Machine-learning estimates for real and hypothetical materials (not simulated directly).

ML-r2SCAN+rVV10 with HSE06 band edges predicts that hexagonal PtSb(10-10) on an orthorhombic ZnSiN2(010) substrate (remark: this method failed a lab check) has an electron injection barrier of 2.5 eV.
ML-r2SCAN+rVV10 with HSE06 band edges gives hexagonal C(0001) on a tetragonal MgAs4(101) substrate (remark: this method failed a lab check) an electron injection barrier of 0.9 eV.
ML-r2SCAN+rVV10 with HSE06 band edges predicts that hexagonal Zr(0001) on a tetragonal PdSe(001) substrate (remark: this method failed a lab check) has an electron injection barrier of 0.2 eV.
ML-r2SCAN+rVV10 with HSE06 band edges gives MoSi2-type TaNi2(001) on a rock-salt MgO(100) substrate (remark: this method failed a lab check) an electron injection barrier of 3.1 eV.
ML-r2SCAN+rVV10 with HSE06 band edges predicts that monoclinic Ta2Se3(10-1) on an orthorhombic InGaN2(010) [wurtzite (10-10)] substrate (remark: this method failed a lab check) has an electron injection barrier of 0.2 eV.
ML-r2SCAN+rVV10 with HSE06 band edges predicts that rutile RuO2(100) on a tetragonal MgAs4(103) substrate (remark: this method failed a lab check) has an electron injection barrier of 1.0 eV.
ML-r2SCAN+rVV10 with HSE06 band edges predicts that tetragonal TiAl(101) on a pyrochlore Ca2Ta2O7(110) substrate (remark: this method failed a lab check) has an electron injection barrier of 1.0 eV.
ML-r2SCAN+rVV10 with HSE06 band edges gives Pm-3m Ti3AlC(100) on Pmn21 Cu2HgSiSe4(010) (remark: this method failed a lab check) an electron injection barrier of 0.2 eV.
ML-r2SCAN+rVV10 with HSE06 band edges gives marcasite-type CuSe2(010) on a fluorite CaF2(110) substrate (remark: this method failed a lab check) an electron injection barrier of 5.6 eV.
ML-r2SCAN+rVV10 with HSE06 band edges predicts that monoclinic MoO2(010) on a cubic CuBr(110) substrate (remark: this method failed a lab check) has an electron injection barrier of 1.4 eV.
ML-r2SCAN+rVV10 with HSE06 band edges gives monoclinic CuAl(10-1) on a trigonal SrMg2N2(0001) substrate (remark: this method failed a lab check) an electron injection barrier of 1.3 eV.
ML-r2SCAN+rVV10 with HSE06 band edges predicts that tetragonal TiAl3(001) on a Ca4Ga6O13(100) (I-43m) substrate (remark: this method failed a lab check) has an electron injection barrier of 0.7 eV.